crystal, space group, system, theory, result
Na7Ca35NbP32, Cmce, -, ML-r2SCAN, average electron effective mass 2.27 m_e
La2MgNi2, P4/mbm, (201) surface, ML-r2SCAN, vacuum work function 2.96 eV